Estimates from a network trained on simulations for possibly hypothetical materials:

Q: What does ML-DFT-r2SCAN give for MnAl16Zn3Ir15Rh5 (P4/mmm)?
A: The modulus of elasticity in shear is 125 GPa.

Q: What does ML-DFT (LDA) give for Ni3Pt3MgSb2 (P-62m, hexagonal)?
A: The bulk modulus B is 185 GPa.

Task: estimate the ML-r²SCAN with HSE06's shift result for amorphous In71W24Al5 oxide (remark: a learned potential made the glass; this method failed a lab check).
Answer: predicted optical gap E_opt from Tauc extrapolation 3.5 eV

Task: estimate the ML-r²SCAN+rVV10 with HSE06 band edges result for the Sn(100)–monolayer PdS2 interface (remark: this method failed a lab check).
Answer: Schottky barrier to the conduction band 0.5 eV

Q: What does an ML model of the study of adsorption in HSE06 (starting from r²SCAN+rVV10's structures) give for CdInGeOsS6(11-1) (C2/c, monoclinic)?
A: The HSE06 adsorption energy of H is -0.8 eV.

Task: estimate the ML-DFT-r2SCAN result for Tc in Mo at 650 K.
Answer: Gibbs energy of GB segregation -0.4 eV

Task: estimate the ML-r²SCAN+D3 result for Sb23Se4Si10Te63 glass (remark: a learned potential made the glass).
Answer: per-atom formation energy 0.0 eV/atom

Task: estimate the ML-PBEsol+U result for YRhO3 (Pnma) (remark: without LO-TO splitting).
Answer: maximum zone-center phonon frequency (no LO-TO splitting) 619 cm-1

Task: estimate the ML-r²SCAN+rVV10 result for Zn2SiSe4(110) (I-4, tetragonal).
Answer: E_vac − E_VBM 5.9 eV

Task: estimate the ML-DFT-r2SCAN result for Rb2KReO4 (I-4, tetragonal).
Answer: low-frequency dielectric constant 8

Task: estimate the ML-DFT-r2SCAN result for Co in Ti at 800 K.
Answer: Gibbs energy of GB segregation -0.7 eV

Task: estimate the ML-DFT-r2SCAN result for the (111) surface of Ni2MoAl (Fm-3m).
Answer: workfunction 4.8 eV

Q: What does ML-DFT-r2SCAN give for Cu2Ir3O8(42-1) (C2/m, monoclinic)?
A: The E_surf is 1.2 J/m^2.

Q: What does ML-r²SCAN+rVV10 give for RbNaCaMgCl6 (P21)?
A: The modulus of elasticity in shear is 13 GPa.

Task: estimate the ML-DFT-r2SCAN result for MnPb2S4 (C2/m).
Answer: CBM effective mass 0.9 m₀

Task: estimate the ML-r²SCAN+U result for Mo and V on each other's sites in VMoO5 (Cm, monoclinic) (charge: 0).
Answer: formation energy of a close antisite pair -0.2 eV